{"compound": "LiZrCrF7", "space_group": "Pnna", "method": "ML-r²SCAN+U", "electron effective mass [m_0]": 22}
{"compound": "GdN", "space_group": "P63/mmc", "system": "at 300 K", "method": "ML-r²SCAN+rVV10", "lattice thermal conductivity without isotope scattering [W/(m·K)]": 27}
{"compound": "rhombohedral HgIn (11-20)/cubic ZnS (110) stack", "method": "ML-r²SCAN+rVV10 with HSE06 band edges", "remark": "this method failed a lab check", "electron barrier height [eV]": 1.6}
{"compound": "C14H8N6S2", "space_group": "P-1", "method": "ML-r²SCAN+rVV10", "formation enthalpy [eV/atom]": 0.2}
{"compound": "GaV3N4", "space_group": "Pm-3m", "system": "Ga and V on each other's sites, charge: 0", "method": "ML-DFT (r2SCAN)", "site-exchange energy for two neighboring atoms [eV]": 0.0}
{"compound": "Ir3Ag4", "space_group": "Immm", "method": "ML-DFT (r2SCAN)", "bulk elastic modulus [GPa]": 173}
{"compound": "orthorhombic perovskite RhSmO3", "method": "ML-DFT (r2SCAN)", "εs": 17}
{"compound": "Ti", "space_group": "P63/mmc", "system": "dilute W solute", "method": "ML-DFT (r2SCAN)", "E_sol relative to the pure solute element [eV]": 0.8}
{"compound": "YbSbC2", "space_group": "I41/amd", "method": "ML-r²SCAN, quasi-harmonic to first order", "αV/3 at 300 K (r2SCAN) [×10⁻⁶ K⁻¹]": 10}
{"compound": "a-(SiO2)0.534(SrO)0.325(Ta2O5)0.047(TiO2)0.094", "method": "ML-DFT (r2SCAN)", "remark": "a learned potential made the glass", "estimated bandgap with tail states [eV]": 3.5}
{"compound": "Fe42Sr30B28 amorphous alloy", "method": "ML-DFT (r2SCAN)", "remark": "a learned potential made the glass", "formation energy per atom [eV/atom]": 0.1}
{"compound": "HfCuRbSe2S", "space_group": "Cmcm", "system": "hafnium-site lithium, in the growth that favours it most", "method": "ML-r²SCAN+rVV10 with HSE06 band edges", "remark": "further charges may be stable", "defect formation enthalpy with the Fermi energy at midgap [eV]": 0.6}
{"compound": "(1 1 0) Au2AgLa3 surface", "space_group": "P4/mmm", "method": "ML-DFT (r2SCAN)", "electron work function [eV]": 2.8}
{"compound": "AuPS4", "space_group": "P-1", "system": "sulfur-site fluorine", "method": "ML-DD-RSH-CAM", "remark": "further charges may be stable", "(+/0) CTL above the VBM [eV]": 0.7}
{"compound": "a-SiO2/a-HfO2 heterostructure with a ternary oxide interlayer of 50 cation% Sn and 50 cation% W at a cation sheet density of 10.9×10¹⁴ cm⁻²", "method": "ML-DFT (r2SCAN)", "remark": "a learned potential made the glass; this method failed a lab check; the HfO2 is largely crystalline", "ΔVT [V]": -0.22}
{"compound": "amorphous Ti76B24 oxide", "method": "ML-r²SCAN+rVV10", "remark": "a learned potential made the glass", "material density [g/cm^3]": 3.5}